Formula  Space group  Theory  Result
RbTiMoWO6  P1  ML-r2SCAN+U  electron effective mass 7 m_e
cubic Cr6SnSi  No. 200  ML-DFT (r2SCAN)  bulk modulus 83 GPa
Ga3Au5  Cmmm  ML-DFT (r2SCAN)  estimated band-gap energy 0.0 eV
(10-2)-oriented monoclinic LaInBiAs surface  No. 11  ML-DFT-LDA  surface energy 0.7 J m⁻²